# ML estimates

Crystal  Method  Remark  Estimated Tauc gap [eV]
non-crystalline Ti₂₃.₉Al₁₂.₉O₅₅.₇N₇.₆  ML-r2SCAN with HSE06's shift  a learned potential made the glass; this method failed a lab check  3.68
non-crystalline In-Sn-Ge-Si-O (cation ratio In:Sn:Ge:Si = 37:23:21:19)  ML-r2SCAN with HSE06's shift  a learned potential made the glass; this method failed a lab check  2.98
non-crystalline Si-Al-Hf-O (cation ratio Si:Al:Hf = 46:39:15)  ML-r2SCAN with HSE06's shift  a learned potential made the glass; this method failed a lab check  6.21
amorphous Hf76Si18La6 oxide  ML-r2SCAN with HSE06's shift  a learned potential made the glass; this method failed a lab check  5.67
non-crystalline arsenic-tellurium-selenium (6 at.% As, 20 at.% Te and 74 at.% Se)  ML-r2SCAN with HSE06's shift  a learned potential made the glass; this method failed a lab check  1.03
non-crystalline Al₁₆.₅Ge₁₄.₆Ta₆.₄O₄₈.₂N₁₄.₄  ML-r2SCAN with HSE06's shift  a learned potential made the glass; this method failed a lab check  4.10
non-crystalline barium-antimony-selenium (45 at.% Ba, 17 at.% Sb and 38 at.% Se)  ML-r2SCAN with HSE06's shift  a learned potential made the glass; this method failed a lab check  1.83
non-crystalline Ti-Hf-La-Ta-O (cation ratio Ti:Hf:La:Ta = 38:27:23:12)  ML-r2SCAN with HSE06's shift  a learned potential made the glass; this method failed a lab check  4.41